* Zr2Ni(110) (I4/mcm) deposited on Rh(100) (Fm-3m): ML-r2SCAN+rVV10 (remark: this method failed a lab check) work of separation 5.86 J/m²
* TiTe2(0001) (P-3m1) deposited on YNi2(111) (Fd-3m): ML-r2SCAN+rVV10 (remark: this method failed a lab check) work of separation 1.95 J/m²
* NbP(001) (I41md) deposited on V2MoO8(010) (Cmm2): ML-r2SCAN+rVV10 (remark: this method failed a lab check) work of separation 3.76 J/m²
* I41/a CaZnF4(112) on P63/mmc WS2(0001): ML-r2SCAN+rVV10 (remark: this method failed a lab check) work of separation 0.26 J/m²
* Pa(110) (I4/mmm) deposited on Al2O3(01-12) (R-3c): ML-r2SCAN+rVV10 (remark: this method failed a lab check) work of separation 1.77 J/m²
* Ti3Al(10-10) (P63/mmc) deposited on NdOBr(001) (P4/nmm): ML-r2SCAN+rVV10 (remark: this method failed a lab check) work of separation 0.60 J/m²
* YAlO3(100) (Pnma) deposited on CdZnTe2(112) (P-4m2) [zincblende (110)], coincidence cell 2: ML-r2SCAN+rVV10 (remark: this method failed a lab check) work of separation 0.60 J/m²
* MnSe(100) (Fm-3m) deposited on NaCl(110) (Fm-3m): ML-r2SCAN+rVV10 (remark: this method failed a lab check) work of separation 0.49 J/m²
* I4/mmm In(101) on I4/mmm La2O2Te(103): ML-r2SCAN+rVV10 (remark: this method failed a lab check) work of separation 0.67 J/m²
* Fm-3m NaCl(100) on Fm-3m Ar(111): ML-r2SCAN+rVV10 (remark: this method failed a lab check) work of separation 0.12 J/m²
* TiTc(100) (Pm-3m) deposited on MgO(100) (Fm-3m): ML-r2SCAN+rVV10 (remark: this method failed a lab check) work of separation 1.58 J/m²
* As2Se3(010) (P21/c) deposited on SnO(001) (P4/nmm): ML-r2SCAN+rVV10 (remark: this method failed a lab check) work of separation 0.27 J/m²